These calculated values have been blurred a little, so none is exact

[approximate r²SCAN] ordered zinc blende As2GaIn, hafnium diffusing interstitially, +2 charge state: (0 0 1) in-plane migration barrier = 1.16 eV
[approximate r²SCAN] garnet Al5O12Y3, ruthenium diffusing interstitially, +4 charge state, unpaired electrons: 2 (remark: In r2SCAN a form with the displaced host atom further from the guest, or the host further rearranged, lies up to 0.2 eV below the lowest compact form): ΔEm for 3D migration = 1.73 eV
[approximate HSE06] rhombohedral FOY, Vac_Y-mediated In_Y diffusion, -3 charge state: (0 0 1) in-plane migration barrier = 2.58 eV
[approximate HSE06] zinc blende AlAs, Vac_As-mediated Se_As diffusion, +2 charge state (remark: The guest and the vacancy have formal charges of one sign, so they may repel, and be kept together only by the definition): ΔEm for 3D migration = 2.84 eV
[approximate r²SCAN] rutile O2Ti, antimony diffusing interstitially, +5 charge state (remark: r2SCAN's barrier changed by -0.58 eV from the smaller supercell to the larger, so it may not be converged in the cell's size): (0 0 1) in-plane migration barrier = 1.27 eV
[approximate r²SCAN] rutile GeO2, arsenic diffusing interstitially, +5 charge state: migration energy barrier along the [1 0 0] direction = 1.33 eV
[approximate r²SCAN] hexagonal BN, iron diffusing interstitially, +1 charge state, unpaired electrons: 3: (0 0 1) in-plane migration barrier = 0.36 eV
[approximate r²SCAN] zircon-type HfO4Si, gold diffusing interstitially, -1 charge state: migration energy barrier along the [0 0 1] direction = 0.7 eV
[approximate r²SCAN] fcc Ni, Vac_Ni-mediated Nb_Ni diffusion: ΔEm for 3D migration = 1.4 eV
[approximate r²SCAN] bixbyite O3Sc2, Vac_O-mediated N_O diffusion, -1 charge state: ΔEm for 3D migration = 2.59 eV
[approximate r²SCAN] zinc blende SeZn, Vac_Zn-mediated Cu_Zn diffusion, -2 charge state, unpaired electrons: 1: ΔEm for 3D migration = 1.27 eV
[approximate HSE06] rutile O2Sn, cobalt diffusing interstitially, +2 charge state, unpaired electrons: 3: migration energy barrier along the [0 0 1] direction = 0.38 eV
[approximate HSE06] rhombohedral AlLaO3, arsenic diffusing interstitially, -1 charge state (remark: r2SCAN's barrier changed by -0.35 eV from the smaller supercell to the larger, so it may not be converged in the cell's size): ΔEm for 3D migration = 0.71 eV
[approximate HSE06] zinc blende InP, lithium diffusing interstitially, +1 charge state: ΔEm for 3D migration = 0.63 eV
[approximate r²SCAN] hcp Co, Vac_Co-mediated Ga_Co diffusion: ΔEm for 3D migration = 0.53 eV
[approximate r²SCAN] hexagonal La2O3, carbon diffusing interstitially, +4 charge state (remark: The lowest form's or the saddle's largest moves, in the smaller cell and then in HSE06, add up to over 0.8 Å, so HSE06's value is less sure): (0 0 1) in-plane migration barrier = 1.37 eV
[approximate r²SCAN] θ-Al2O3, Vac_Al-mediated Ca_Al diffusion, -4 charge state (remark: r2SCAN's barrier changed by +0.33 eV from the smaller supercell to the larger, so it may not be converged in the cell's size): migration energy barrier along the [0 1 0] direction = 3.18 eV